# Neural-network predictions for materials that may not exist

AuFRbS [Cmme, no. 67]
functional: ML-DFT (r2SCAN)
maximum polar-mode LO frequency ω_LO: 413 1/cm

VBi2Te4PbS [Pc]
functional: ML-r2SCAN and r2SCAN+rVV10
maximum polar-mode LO frequency ω_LO: 312 1/cm

CuO₆PdSnTi [C2, no. 5]
functional: ML-r2SCAN+U and HSE06
maximum polar-mode LO frequency ω_LO: 730 1/cm

Ba2CrSi2O8 [P4bm]
functional: ML-r2SCAN+U and HSE06
maximum polar-mode LO frequency ω_LO: 1113 1/cm